Estimates, from a fitted model

The standard ML-estimated work function Φ of ZrRh0.0455C0.8645 is 3.70 eV.